These calculated values have been blurred a little, so none is exact.

Result for the In$_{0.5}$Al$_{0.5}$As/In$_{0.5}$Ga$_{0.5}$As(001) heterojunction with an interfacial P_As defect (1.44×10¹⁴/cm²), approximate DFT (r2SCAN) level, energy of partitioning from In$_{0.5}$Ga$_{0.5}$As into In$_{0.5}$Al$_{0.5}$As: about 0.0 eV.
Within approximate hybrid DFT (HSE06), the energy of partitioning from GaN into In$_{0.25}$Ga$_{0.75}$N for a substitutional Cd impurity (Ga or In site) at the In$_{0.25}$Ga$_{0.75}$N/GaN(0001) interface (2.85×10¹⁴/cm²) (remark: a nearly equal site gives another shift) comes to -0.17 eV.
Property: dopant energy difference (Si$_{0.5}$Ge$_{0.5}$ interior minus Si interior); system: substitutional Mg on Ge or Si sites at the Si$_{0.5}$Ge$_{0.5}$/Si(001) interface (1.69×10¹⁴/cm²) (remark: the alloy is an ordered stand-in); approximate DFT (r2SCAN) value: -0.6 eV.
For the dopant energy difference (Si$_{0.5}$Ge$_{0.5}$ interior minus Si interior) of the Li interstitial at the interface between Si$_{0.5}$Ge$_{0.5}$ and the Si(111) substrate (1.95×10¹⁴/cm²) (remark: the alloy is an ordered stand-in), approximate DFT (r2SCAN) yields 0.08 eV.
With approximate hybrid DFT (HSE06), the dopant energy difference (Si$_{0.75}$Ge$_{0.25}$ interior minus Si interior) for substitutional Ga on Ge or Si sites at the Si$_{0.75}$Ge$_{0.25}$/Si(110) interface (1.19×10¹⁴/cm²) (remark: the alloy is an ordered stand-in) is about -0.08 eV.
Here the energy of partitioning from GaAs into Al$_{0.25}$Ga$_{0.75}$As for the Al$_{0.25}$Ga$_{0.75}$As/GaAs(001) heterojunction with an interfacial Te_As defect (1.56×10¹⁴/cm²) is given by approximate hybrid DFT (HSE06) as about -0.09 eV.
The approximate hybrid DFT (HSE06) prediction for the energy of partitioning from GaAs into In$_{0.5}$Ga$_{0.5}$P of F_i at the In$_{0.5}$Ga$_{0.5}$P/GaAs(001) heterointerface (1.56×10¹⁴/cm²) is about 0.03 eV.
Method: approximate DFT (r2SCAN); property: energy of partitioning from GaAs into In$_{0.5}$Ga$_{0.5}$P; structure: a substitutional S impurity (As or P site) at the In$_{0.5}$Ga$_{0.5}$P/GaAs(001) interface (1.56×10¹⁴/cm²); value: about -0.20 eV.
Approximate hybrid DFT (HSE06) | a substitutional Si impurity (Ga or In site) at the In$_{0.5}$Ga$_{0.5}$P/GaAs(001) interface (1.56×10¹⁴/cm²) | energy of partitioning from GaAs into In$_{0.5}$Ga$_{0.5}$P | -0.08 eV
In the approximate hybrid DFT (HSE06) description of a substitutional Cd impurity (Al or Ga site) at the Al$_{0.25}$Ga$_{0.75}$As/GaAs(001) interface (1.56×10¹⁴/cm²), the energy of partitioning from GaAs into Al$_{0.25}$Ga$_{0.75}$As is 0.0 eV.
Based on approximate hybrid DFT (HSE06), the partitioning energy (bulk Si minus bulk Si$_{0.75}$Ge$_{0.25}$) for substitutional As on Ge or Si sites at the Si/Si$_{0.75}$Ge$_{0.25}$(001) heterointerface (1.66×10¹⁴/cm²) (remark: the alloy is an ordered stand-in) is estimated at 0.00 eV.
We consider the Na interstitial at the interface between GaP and the Si(001) substrate (1.69×10¹⁴/cm²), for which the approximate DFT (r2SCAN) dopant energy difference (GaP interior minus Si interior) is about 0.29 eV.
